None of the values below was calculated or measured; each is a machine-learned estimate of what the named method would yield. Some random noise has been added.

Turning to N at an interstitial site where amorphous Zr0.7La0.3O1.85 meets Si(100) (remark: an idealized interface; a learned potential made the glass), the ML-predicted r²SCAN segregation energy (minimum dopant energy over interface sites minus its energy within the semiconductor) amounts to -1.3 eV.
Note on a defect pair of vanadium at the Ga position and the vanadium interstitial in gallium antimonide-I: binding energy (positive if they attract) (between neutral defects) with ML-predicted HSE06 is about 2.5 eV.
If you need the binding energy (positive if they attract) (between neutral defects) for a Va_W-Bi_S pair in 2H-tungsten disulfide, ML-predicted HSE06 gives 1.85 eV.
If ML-predicted HSE06 is used for In on W's site next to interstitial W in 2H-WSe2 (P63/mmc), the resulting Eb (positive if bound) for neutral pair from neutral constituents is about 2.3 eV.
Result for a defect pair of vanadium on the germanium site and cobalt in an interstitial position in zinc blende Si0.5Ge0.5 (chemically ordered alloy), ML-predicted HSE06 level, Eb (neutral pair from neutral constituents, positive means attraction): 1.3 eV.
The short answer is that the ML-predicted r²SCAN interfacial dopant segregation energy for In at a site normally held by Ge at the NiGa/Ge(100) interface (remark: an idealized interface) is -0.9 eV.
At the ML-predicted r²SCAN level, the work of separation (relaxed, with the impurity staying on whichever surface gives the lower energy) for Cr(110) deposited over N at 7.6 atoms per nm² on MgO(001) (remark: not checked against measurements) is 0.5 J/m^2.
The binding energy of the complex for neutral pair from neutral constituents (positive means attraction) for Se$_{Si}$-Sc$_{i}$ in diamond cubic elemental silicon (Fd$\bar{3}$m), according to ML-predicted HSE06, is 0.8 eV.
Result for substitutional C at the boundary between Si(100) and a film of CoAl (remark: an idealized interface), ML-predicted r²SCAN level, segregation energy (minimum dopant energy over interface sites minus its energy within the semiconductor): 0.1 eV.
We report the ML-predicted HSE06 binding energy (positive if they attract) (between neutral defects) for iron substituting for silicon paired with iron at an interstitial site in 4H-silicon carbide as 3.4 eV.
Question: For the Ag(111)/α-cristobalite-type SiO2(111) junction incorporating 0.20 ML of B (remark: this method failed a lab check: a work of adhesion's change between two substrates), what is the relaxed interfacial work of separation in ML-predicted r2SCAN+rVV10? Answer: 0.8 J/m^2.
Q: What is the ML-predicted HSE06 binding energy Eb for neutral defects (isolated defects minus complex) for P on Ge's site next to interstitial Cu in zinc-blende SiGe (F-43m, an ordered alloy)? A: 0.9 eV.
For Sb(0001) in contact with β-gallia-type Al2O3(100) across an interface containing 1.0e15 Si atoms per square centimetre (remark: this method failed a lab check: a work of adhesion's change between two substrates), the relaxed work of separation (cost per unit area of detaching the film, with the impurity on the more favourable face) expected from ML-predicted r2SCAN+rVV10 is 0.1 J/m^2.
